Re: ML-estimated elastic constant C44 of cubic Mn3Zn0.96Zr0.04N0.96 (space group Pm-3m)
It's 74 GPa.